Ti2ReRu (space group Fm-3m)
functional: ML-DFT-r2SCAN
energy of formation: -0.6 eV/atom

Eu1 Gd3 S5 (space group I-43d)
functional: ML-DFT-r2SCAN
energy of formation: -2.4 eV/atom

CuCrP2Se6 (copper chromium selenophosphate) (space group P21/c)
functional: ML-DFT-r2SCAN
energy of formation: -0.3 eV/atom

S1 Sb2 Tm4 (space group I-42d)
functional: ML-r2SCANh
energy of formation: -1.4 eV/atom

Cu4 Nb3 O12 Zn1 (space group R3)
functional: ML-r2SCAN+U
energy of formation: -2.0 eV/atom

Cs2 La1 Se4 Y1 (space group P2/m)
functional: ML-r2SCAN+rVV10
energy of formation: -2.1 eV/atom

Al1 Mg1 Pt1 Zn1 (space group F-43m)
functional: ML-DFT-r2SCAN
energy of formation: -0.6 eV/atom

Al3 Bi5 Cl12 (space group R-3c)
functional: ML-r2SCAN+rVV10
energy of formation: -1.3 eV/atom

Cu4 I5 K1 (space group P2/m)
functional: ML-DFT-r2SCAN
energy of formation: -0.5 eV/atom

Al10 La1 Ni2 (space group Cmcm)
functional: ML-DFT-r2SCAN
energy of formation: -0.4 eV/atom

CoGeO2 (space group P-6m2)
functional: ML-DFT-r2SCAN
energy of formation: -1.0 eV/atom

Ba1 Mg2 Sr2 (space group Cmcm)
functional: ML-DFT-r2SCAN
energy of formation: 0.0 eV/atom